Estimated by a model fitted to DFT

LaH<sub>2</sub> (111) on Nb<sub>3</sub>S<sub>4</sub> (10-10) | ML-r2SCAN+rVV10 | work of separation per unit area 1.82 J/m^2
I4/mmm In(001) on F-43m BP(100) | ML-r2SCAN+rVV10 (remark: this method failed a lab check: work of separation) | work of separation per unit area 1.99 J/m^2
HfSe<sub>3</sub> (001) on CuInS<sub>2</sub> (110) | ML-r2SCAN+rVV10 | work of separation per unit area 0.42 J/m^2
TbMg (110) on BiAlO<sub>3</sub> (11-20) | ML-r2SCAN+rVV10 (remark: this method failed a lab check: work of separation) | work of separation per unit area 3.68 J/m^2
K (110) on Rh<sub>2</sub>O<sub>3</sub> (100) | ML-r2SCAN+rVV10 (remark: this method failed a lab check: work of separation) | work of separation per unit area 1.17 J/m^2
Ag (100) on Ni<sub>3</sub>Se<sub>2</sub> (01-12) | ML-r2SCAN+rVV10 | work of separation per unit area 0.94 J/m^2
YGe<sub>3</sub> (010) on HfSi (001) | ML-r2SCAN+rVV10 | work of separation per unit area 2.45 J/m^2
YIr<sub>2</sub> (100) on Hf<sub>2</sub>Te (001) | ML-r2SCAN+rVV10 | work of separation per unit area 2.47 J/m^2
TlBr (110) on MgTe<sub>2</sub> (110) | ML-r2SCAN+rVV10 | work of separation per unit area 0.59 J/m^2
Hf<sub>2</sub>N<sub>2</sub>S (0001) on V<sub>2</sub>O<sub>5</sub> (001) | ML-r2SCAN+rVV10 | work of separation per unit area 0.8 J/m^2
Bi<sub>3</sub>Se<sub>4</sub> (0001) on Ca<sub>2</sub>SnO<sub>4</sub> (010) | ML-r2SCAN+rVV10 (remark: this method failed a lab check: work of separation) | work of separation per unit area 0.61 J/m^2
HoAs (100) on CuRhO<sub>2</sub> (11-20) | ML-r2SCAN+rVV10 (remark: this method failed a lab check: work of separation) | work of separation per unit area 2.14 J/m^2
F-43m ScPdSb(100) on R-3m AgInO2(01-12) | ML-r2SCAN+rVV10 | work of separation per unit area 1.66 J/m^2
P63/mmc Os(0001) on Pnma SnSe(100) | ML-r2SCAN+rVV10 (remark: this method failed a lab check: work of separation) | work of separation per unit area 1.64 J/m^2
In (001) on ZrNi<sub>3</sub> (10-11) | ML-r2SCAN+rVV10 | work of separation per unit area 3.2 J/m^2
Fd-3m HfMo2(100) on Pnma Ca2Si(001) | ML-r2SCAN+rVV10 (remark: this method failed a lab check: work of separation) | work of separation per unit area 2.21 J/m^2
Pm-3m ZrRh3(110) on R-3c LaAlO3(10-14) | ML-r2SCAN+rVV10 (remark: this method failed a lab check: work of separation) | work of separation per unit area 2.05 J/m^2
Nb<sub>5</sub>Si<sub>3</sub> (100) on PtS (001) | ML-r2SCAN+rVV10 (remark: this method failed a lab check: work of separation) | work of separation per unit area 3.62 J/m^2
I4/mcm Fe2B(101) on P-62m Pd2Si(10-10) | ML-r2SCAN+rVV10 | work of separation per unit area 3.51 J/m^2
P-3m1 Ni2In3(01-11) on F-43m GaSb(100) | ML-r2SCAN+rVV10 (remark: this method failed a lab check: work of separation) | work of separation per unit area 1.36 J/m^2
CaTiO<sub>3</sub> (100) on InOF (101) | ML-r2SCAN+rVV10 | work of separation per unit area 1.41 J/m^2
NbPd<sub>3</sub> (001) on HoTl (111) | ML-r2SCAN+rVV10 | work of separation per unit area 3.21 J/m^2
fcc Co (111) on AlAsO<sub>4</sub> (0001) | ML-r2SCAN+rVV10 (remark: this method failed a lab check: work of separation) | work of separation per unit area 1.43 J/m^2
Au(001) on Y2Si2O7(110) (thortveitite structure) | ML-r2SCAN+rVV10 (remark: this method failed a lab check: a work of adhesion's change between two substrates) | interface separation energy 0.73 J/m^2
Gd<sub>2</sub>BiO<sub>2</sub> (001) on ilmenite-type CaSnO<sub>3</sub> (0001) | ML-r2SCAN+rVV10 (remark: this method failed a lab check: work of separation) | work of separation per unit area 1.89 J/m^2
Lu (0001) on ThN (100) | ML-r2SCAN+rVV10 | work of separation per unit area 2.23 J/m^2
AuZn (111) on MoSe<sub>2</sub> (0001) | ML-r2SCAN+rVV10 (remark: this method failed a lab check: work of separation) | work of separation per unit area 0.65 J/m^2
Au (110) on YScO<sub>3</sub> (100) | ML-r2SCAN+rVV10 (remark: this method failed a lab check: work of separation) | work of separation per unit area 1 J/m^2
Al (111) bonded to B-terminated CuAl2-type Mo<sub>2</sub>B (001) | ML-r2SCAN+rVV10 (remark: this method has passed no lab check, and failed one on pairs that react) | interface separation energy 3.18 J/m^2
Pt<sub>3</sub>Te<sub>4</sub> (0001) on Pr<sub>2</sub>O<sub>2</sub>Te (101) | ML-r2SCAN+rVV10 (remark: this method failed a lab check: work of separation) | work of separation per unit area 0.57 J/m^2
WC (10-11) on YPO<sub>4</sub> (110) | ML-r2SCAN+rVV10 (remark: this method failed a lab check: work of separation) | work of separation per unit area 1.18 J/m^2
LuS (100) on Co<sub>2</sub>B (211) | ML-r2SCAN+rVV10 | work of separation per unit area 2.95 J/m^2